Estimates, from a fitted model

Columns: ML-estimated lattice constant a [Å]; ML-estimated compression modulus [GPa]
Dy₉Ta₅O₅ (P4/n): 6.80, 108
NiBr (Fm3̄m): 4.316, 33.1
TmMg₀.₆Zn₀.₄PO (R3̄m): 3.846, 107
Cr₀.₁₁Pt₀.₈₉ (Fm3̄m): 7.10, 266
SnIn₅As₈ (P4̄2c): 8.10, 49.1
MnTaSe₂S (R3̄): 4.436, 51
Zr₀.₆₆Hf₀.₃₄NiSn (F4̄3m): 6.199, 126
Tl2Hf(AsSe3)2 (P-3): 6.59, 27.3